## R-3m NiCl2(0001) on Fm-3m Al(111)
ML-r²SCAN+rVV10 results
remark: this method failed a lab check
interface separation energy: 0.38 J/m²

## trigonal MgBr2 (0001) on cubic NdSe (100)
ML-r²SCAN+rVV10 results
remark: this method failed a lab check
interface separation energy: 0.34 J/m²

## cubic CdS (111)A on tetragonal CuAlS2 (110)
ML-r²SCAN+rVV10 results
remark: this method failed a lab check
interface separation energy: 0.64 J/m²

## chalcopyrite CaGeN2 (001) on tetragonal AlInAs2 (001) [zincblende (100)]
ML-r²SCAN+rVV10 results
remark: this method failed a lab check
interface separation energy: 1.66 J/m²

## hexagonal Zr (10-11) on hexagonal NbB2 (11-20), coincidence cell 3
ML-r²SCAN+rVV10 results
remark: this method failed a lab check
interface separation energy: 4.86 J/m²

## α-SeO2 (100) on trigonal SiO2 (10-10), coincidence cell 2
ML-r²SCAN+rVV10 results
remark: this method failed a lab check
interface separation energy: 1.91 J/m²

## face-centered cubic Au (111) on orthorhombic perovskite CaMnO3 (010)
ML-r²SCAN+rVV10 results
remark: this method failed a lab check
interface separation energy: 1.38 J/m²

## rutile-type IrO2 (110) on orthorhombic GeS (001), coincidence cell 3
ML-r²SCAN+rVV10 results
remark: this method failed a lab check
interface separation energy: 1.60 J/m²

## monoclinic HfSe3 (001) on cubic NaCl (100)
ML-r²SCAN+rVV10 results
remark: this method failed a lab check
interface separation energy: 0.23 J/m²

## cubic LaPb3 (100) on cubic La2O3 (110)
ML-r²SCAN+rVV10 results
remark: this method failed a lab check
interface separation energy: 1.06 J/m²

## rhombohedral RbSmO2 (10-11) on face-centered cubic Au (110), coincidence cell 4
ML-r²SCAN+rVV10 results
remark: this method failed a lab check
interface separation energy: 1.04 J/m²

## cubic Fe (100) on tetragonal FeGa3 (001)
ML-r²SCAN+rVV10 results
remark: this method failed a lab check
interface separation energy: 3.49 J/m²

## matlockite-type NdOCl (001) on tetragonal SnO2 (110)
ML-r²SCAN+rVV10 results
remark: this method failed a lab check
interface separation energy: 0.54 J/m²

## tetragonal TaAs (001) on tetragonal WSi2 (001)
ML-r²SCAN+rVV10 results
remark: this method failed a lab check
interface separation energy: 4.76 J/m²

## I4/mcm BaTe2(101) on Cmcm CaPtO3(110)
ML-r²SCAN+rVV10 results
remark: this method failed a lab check
interface separation energy: 1.67 J/m²

## Fm-3m Al(110) on P-6m2 NbN(10-11), fit 2
ML-r²SCAN+rVV10 results
remark: this method failed a lab check
interface separation energy: 3.24 J/m²

## P-6m2 TaN(10-11) on Pnna SnWO4(010)
ML-r²SCAN+rVV10 results
remark: this method failed a lab check
interface separation energy: 2.51 J/m²

## chalcopyrite CaGeN2 (100) on orthorhombic Rh2S3 (100)
ML-r²SCAN+rVV10 results
remark: this method failed a lab check
interface separation energy: 1.87 J/m²

## cubic ZnSe (100) on orthorhombic LaYO3 (001)
ML-r²SCAN+rVV10 results
remark: this method failed a lab check
interface separation energy: 1.17 J/m²

## P6/mmm MgB2(10-10) on P63/mmc Ti2AlC(0001), fit 2
ML-r²SCAN+rVV10 results
remark: this method failed a lab check
interface separation energy: 6.08 J/m²

## tetragonal Nb3B2 (100) on orthorhombic ZrGe2 (021)
ML-r²SCAN+rVV10 results
remark: this method failed a lab check
interface separation energy: 3.48 J/m²

## orthorhombic Ti3B4 (001) on hexagonal Ru (10-11), coincidence cell 3
ML-r²SCAN+rVV10 results
remark: this method failed a lab check
interface separation energy: 4.70 J/m²

## ζ-Fe2N-type V2C (010) on trigonal Si3N4 (10-10)
ML-r²SCAN+rVV10 results
remark: this method failed a lab check
interface separation energy: 3.95 J/m²

## Pm-3m RuAl(110) on Fm-3m BaO(100)
ML-r²SCAN+rVV10 results
remark: this method failed a lab check
interface separation energy: 1.04 J/m²

## δ-TaNi3 (100) on trigonal CaI2 (0001)
ML-r²SCAN+rVV10 results
remark: this method failed a lab check
interface separation energy: 0.48 J/m²

## cubic YN (100) on tetragonal TlAlF4 (001)
ML-r²SCAN+rVV10 results
remark: this method failed a lab check
interface separation energy: 0.43 J/m²

## cubic La2Hf2O7 (110) on Cu3Au-type VIr3 (110)
ML-r²SCAN+rVV10 results
remark: this method failed a lab check
interface separation energy: 1.82 J/m²

## Fm-3m KF(100) on Pm-3m TmIn3(111)
ML-r²SCAN+rVV10 results
remark: this method failed a lab check
interface separation energy: 0.51 J/m²

## Fm-3m LiH(100) on P21/c SrBiO3(010)
ML-r²SCAN+rVV10 results
remark: this method failed a lab check
interface separation energy: 0.98 J/m²

## monoclinic TaSe3 (001) on hexagonal MoTe2 (0001)
ML-r²SCAN+rVV10 results
remark: this method failed a lab check
interface separation energy: 0.31 J/m²

## orthorhombic BaPd (010) on cubic antiperovskite Sr3BiN (100)
ML-r²SCAN+rVV10 results
remark: this method failed a lab check
interface separation energy: 0.79 J/m²

## monoclinic MoO2 (010) on antiferroelectric PbZrO3 (011)
ML-r²SCAN+rVV10 results
remark: this method failed a lab check
interface separation energy: 1.13 J/m²